- Ni1 Pd2 Te3 in P-3m1: ML-HSE estimated band gap Eg 0.00 eV
- C2H8NO2P in P2_1/c: ML-HSE estimated band gap Eg 7.27 eV
- Lu1 O6 Rb3 Sb2 in P-3m1: ML-HSE estimated band gap Eg 3.81 eV
- Cs2Sc2NbIF11 in Pbam: ML-HSE estimated band gap Eg 2.44 eV
- Ga1 Li2 Np1 O6 in R3: ML-HSE estimated band gap Eg 2.76 eV
- K3 Pt2 Te4 Tl1 in C2: ML-HSE estimated band gap Eg 1.05 eV
- K1 Sb1 Sr1 in Pnma: ML-HSE estimated band gap Eg 2.02 eV
- P3 Sm1 Zn3 in P6_3/mmc: ML-HSE (remark: 4f levels left out) estimated band gap Eg 0.69 eV
- Bi1 K2 Sb1 Se4 in P2/c: ML-HSE estimated band gap Eg 1.56 eV
- Cu1 Ni3 Pd1 in C2/m: ML-HSE estimated band gap Eg 0.00 eV
- Ca1 Mg12 S13 in I4_1md: ML-HSE estimated band gap Eg 4.03 eV
- Be1 Te2 Zn1 in P4_12_12: ML-DD-r2SCANH estimated band gap Eg 2.96 eV
- Ba2 O6 Sr1 U1 in P2_1/c: ML-HSE estimated band gap Eg 4.17 eV
- ditantalum pentoxide in Cm: ML-HSE estimated band gap Eg 4.53 eV
- Ba3La6Nb4O22 in P-1: ML-HSE estimated band gap Eg 4.77 eV
- Br6 I6 K4 Rb2 Zn3 in I4/mmm: ML-HSE estimated band gap Eg 3.66 eV
- Cr2 Fe4 Mn1 N5 in Amm2: ML-HSE estimated band gap Eg 0.00 eV
- Hg1 O4 U1 in P2_1/c: ML-HSE estimated band gap Eg 3.53 eV
- Sr18ScGa17Te18S27 in P3m1: ML-HSE estimated band gap Eg 1.87 eV
- Mn5Zr2Pt2 in C2/m: ML-HSE estimated band gap Eg 0.00 eV
- Bi1 Nb3 O9 in P2_1/m: an ML model of an optimally tuned hybrid with spin-orbit coupling estimated band gap Eg 3.74 eV
- B6 C2 F12 in R-3: ML-HSE estimated band gap Eg 8.24 eV
- Ca3 Ni1 Sr1 in Pmn2_1: ML-HSE estimated band gap Eg 0.00 eV
- Sr2InMoN4 in P-1: ML-HSE estimated band gap Eg 1.50 eV